Surrogate-model predictions

P6/mmm YSi2(10-10) on Fm-3m KCl(100) by surrogate r2SCAN+rVV10 (remark: this method failed a lab check: work of separation) => ideal work of separation 0.23 J/m²
WSi₂(101)/SrMg₂As₂(0001) interface by surrogate r2SCAN+rVV10 (remark: this method failed a lab check: work of separation) => ideal work of separation 1.17 J/m²
FePt(101)/VS₄(111̄) interface by surrogate r2SCAN+rVV10 (remark: this method failed a lab check: work of separation) => ideal work of separation 1.57 J/m²
SrS(100)/Mg₂NF(101) interface by surrogate r2SCAN+rVV10 => ideal work of separation 0.51 J/m²
Ca(110)/KNdTe₂(101̄4) interface by surrogate r2SCAN+rVV10 (remark: this method failed a lab check: work of separation) => ideal work of separation 0.7 J/m²
HfMo₂(110)/Cu₂ZnGeS₄(110) interface by surrogate r2SCAN+rVV10 (remark: this method failed a lab check: work of separation) => ideal work of separation 2.97 J/m²
FeCo(110)/InGaO₃(112̄0) interface by surrogate r2SCAN+rVV10 (remark: this method failed a lab check: work of separation) => ideal work of separation 2.04 J/m²
Cd(0001)/TiAl₃(112) interface by surrogate r2SCAN+rVV10 => ideal work of separation 1.74 J/m²
CuSe₂(101)/ScAs(100) interface by surrogate r2SCAN+rVV10 => ideal work of separation 0.69 J/m²
Pm-3m Sc3InN(110) on C2/c Ta6S(001) by surrogate r2SCAN+rVV10 => ideal work of separation 3.37 J/m²
Nb(111)/AgScSe₂(101̄2) interface by surrogate r2SCAN+rVV10 (remark: this method failed a lab check: work of separation) => ideal work of separation 2.28 J/m²
Mo₃Al₂C(110)/RuSi(110) interface by surrogate r2SCAN+rVV10 (remark: this method failed a lab check: work of separation) => ideal work of separation 4.44 J/m²
Cu₃Al(001)/BaBr₂(001) interface by surrogate r2SCAN+rVV10 (remark: this method failed a lab check: work of separation) => ideal work of separation 0.59 J/m²
Li(110) on top of WC-terminated W₂C(110) (ζ-Fe2N structure) by surrogate r2SCAN+rVV10 (remark: this method has passed no lab check, and failed one on pairs that react) => ideal work of separation 2.72 J/m²
P-3m1 CaCd2P2(10-11) on Fd-3m C(111) by surrogate r2SCAN+rVV10 => ideal work of separation 2.09 J/m²
CuAu(101)/Si(110) interface by surrogate r2SCAN+rVV10 (remark: this method failed a lab check: work of separation) => ideal work of separation 2.5 J/m²
Ti₂O(011̄1)/MoC(101̄0) interface by surrogate r2SCAN+rVV10 => ideal work of separation 5.29 J/m²
WC(101̄0)/ScB₂(101̄1) interface by surrogate r2SCAN+rVV10 => ideal work of separation 4 J/m²
Mo(110) on top of SiO₂(001) (α-cristobalite structure) by surrogate r2SCAN+rVV10 (remark: this method failed a lab check: a work of adhesion's change between two substrates) => ideal work of separation 2.4 J/m²
LaPd₃(111)/BiNbO₄(010) interface by surrogate r2SCAN+rVV10 (remark: this method failed a lab check: work of separation) => ideal work of separation 1.8 J/m²
Ag(001) on LiCl(110) (rock salt structure) by surrogate r2SCAN+rVV10 (remark: this method failed a lab check: a work of adhesion's change between two substrates) => ideal work of separation 0.46 J/m²
PtGe₂(110)/RbCaF₃(100) interface by surrogate r2SCAN+rVV10 (remark: this method failed a lab check: work of separation) => ideal work of separation 0.44 J/m²
NbAu₂(101̄0)/Cd(101̄0) interface by surrogate r2SCAN+rVV10 => ideal work of separation 2.97 J/m²
BP(110)/PbI₂(0001) interface by surrogate r2SCAN+rVV10 => ideal work of separation 0.2 J/m²